{"compound": "orthorhombic CaZrO3 (010)/tetragonal CsAgO (110) heterojunction", "method": "ML-r²SCAN+rVV10 with HSE06 band edges", "Ev(CaZrO3) - Ev(CsAgO) [eV]": -0.25}
{"compound": "Fe4Te3WO15", "space_group": "Pm", "method": "ML-r2SCAN", "remark": "without LO-TO splitting", "highest phonon wavenumber at q = 0 (without LO–TO splitting) [cm^-1]": 873}
{"compound": "SrFe2F8 (strontium iron fluoride)", "space_group": "I-42m", "method": "ML-HSE06", "predicted bandgap [eV]": 5.25}
{"compound": "Al0.6875Ga0.3125As0.75Sb0.25/InxGa1−xP (x = 0.375) interface, coherently strained to (110)-oriented InP", "method": "ML-HSE06 + spin-orbit coupling", "remark": "this method failed a lab check", "Ec(In0.375Ga0.625P) - Ec(Al0.6875Ga0.3125As0.75Sb0.25) [eV]": -0.58}
{"compound": "AgHg2AlS4 (silver mercury aluminum sulfide)", "space_group": "I-4", "method": "ML-r²SCAN+rVV10", "isotopically pure average lattice thermal conductivity at 300 K (r2SCAN, BTE) [W/(m K)]": 0.39}
{"compound": "amorphous As8La10Se82", "method": "ML-r²SCAN+rVV10", "remark": "a learned potential made the glass", "formation energy [eV atom⁻¹]": -0.23}
{"compound": "Li3B3Se4(SeH)4", "space_group": "Cc", "method": "ML-r2SCAN", "ion-clamped dielectric constant": 4.38}
{"compound": "trisodium phosphide", "space_group": "Fm-3m", "system": "palladium incorporated on the phosphorus sublattice", "method": "an ML model of the study of a defect (r²SCAN+rVV10, against HSE06's band edges)", "remark": "further charges may be stable", "defect formation energy E_f (EF at midgap, most favorable chemical potentials) [eV]": 1.10}
{"compound": "Li-La-Al compound Li2La5Al", "space_group": "Pbam", "system": "(111) slab", "method": "ML-r2SCAN", "surface energy γ [J/m2]": 0.79}
{"compound": "La2Co7Pd3Pt18Rh3", "space_group": "R-3m", "method": "ML-r2SCAN", "predicted bandgap [eV]": 0.00}
{"compound": "amorphous Ge50Si50", "method": "ML-r²SCAN+D3", "remark": "a learned potential made the glass", "formation energy [eV atom⁻¹]": -0.38}
{"compound": "GaTe monolayer in contact with Ti (0001)", "method": "ML-r²SCAN+rVV10 with HSE06 band edges", "remark": "this method failed a lab check", "n-type Schottky barrier height [eV]": 0.67}
{"compound": "La3Ag3As4 (lanthanum silver arsenide)", "space_group": "I-43d", "system": "(110) slab", "method": "ML-r2SCAN", "ionization potential (IP) [eV]": 4.37}
{"compound": "Be2In3GaSi2N8", "space_group": "P-1", "method": "ML-r2SCAN", "ion-clamped dielectric constant (r²SCAN)": 5.37}
{"compound": "melt-quenched amorphous 46.4La2O3–23.2Al2O3–21.4SiO2–8.9Ta2O5 (mol%)", "method": "ML-r2SCAN", "remark": "a learned potential made the glass", "formation energy [eV atom⁻¹]": -3.43}
{"compound": "Y-Sc-Ag compound YSc2Ag9", "space_group": "R-3m", "method": "ML-r2SCAN", "intraband plasma frequency [eV]": 4.06}
{"compound": "orthorhombic Sn2S3 (001)/cubic MgAl2O4 (100) heterojunction", "method": "ML-r²SCAN+rVV10 with HSE06 band edges", "Ev(Sn2S3) - Ev(MgAl2O4) [eV]": 3.53}
{"compound": "melt-quenched amorphous 34.2Ga2O3–43GeO2–22.8SnO2 (mol%)", "method": "ML-r²SCAN with HSE06's shift", "remark": "a learned potential made the glass; this method failed a lab check", "predicted E_Tauc [eV]": 3.21}
{"compound": "Pb3Y8Bi5Te24 (lead yttrium bismuth telluride)", "space_group": "Cm", "method": "ML-r²SCAN+rVV10", "formation enthalpy [eV atom⁻¹]": -0.93}
{"compound": "Y2ZrAl3Cu2Rh2", "space_group": "Pnma", "method": "ML-r2SCAN", "modulus of rigidity [GPa]": 46.9}
{"compound": "largely disordered Mg3Ba on amorphous Al2O3 with 4.5 O/nm² between them", "method": "ML-r2SCAN", "remark": "a learned potential made the glass; this method failed a lab check", "effective work function (EWF) [eV]": 3.02}
{"compound": "CoRu2Ga3", "space_group": "P4/mmm", "method": "ML-r2SCAN", "intraband plasma frequency [eV]": 4.98}
{"compound": "melt-quenched amorphous Sb25Se57Te18", "method": "ML-r²SCAN+rVV10", "remark": "a learned potential made the glass", "material density [g/cm^3]": 5.23}
{"compound": "hafnium(IV) oxide", "space_group": "Pca2_1", "system": "niobium incorporated on the hafnium sublattice", "method": "ML-r²SCAN with HSE06 band edges", "remark": "further charges may be stable", "(0/+) charge transition level above the VBM [eV]": 3.70}